# Properties predicted by machine learning for real and hypothetical materials

Crystal, Theory, Remark, Electron barrier [eV]
Pm-3m HfRu(100) on I4/mmm Dy2O2Te(102), ML-r2SCAN+rVV10 with HSE06 band edges, this method failed a lab check; 4f levels left out, 0.37
orthorhombic ZrPtGe(100)/tetragonal Ca4As2O(001) interface, ML-r2SCAN+rVV10 with HSE06 band edges, this method failed a lab check, 0.35